triclinic Br4FNb (P-1) by ML-r²SCAN+rVV10 → ΔEf -1.48 eV/atom
orthorhombic O3Sr2Zn (Pnma), chlorine atom occupying an oxygen lattice site (Cl_O) by ML-HSE06 (remark: further charges may be stable) → (+1/0) CTL above the VBM 4.33 eV
monoclinic Al2Au3Pd2 (C2/m) by ML-r2SCAN → ΔEf -0.48 eV/atom
MgF2(100) on Au2O3(010), coincidence cell 2 by ML-r²SCAN+rVV10 with HSE06 band edges → ΔEv (MgF2 relative to Au2O3) -3.38 eV
trigonal H16HgK10Rb4 (P-31m) by ML-HSE06 → predicted band gap 3.36 eV
NbB2/SiGe(001) Schottky junction by ML-r²SCAN with HSE06 band edges (remark: this method failed a lab check) → electron injection barrier 0.66 eV
cubic F6MnTl2 (Fm-3m), (110) surface by ML-r²SCAN+U → E_surf 0.18 J/m2
tetragonal ordered Mg0.25Cd0.75Se (I-42m), selenium-on-cadmium antisite defect (Se_Cd) by ML-HSE06 (remark: further charges may be stable) → (+1/0) CTL above the VBM 0.61 eV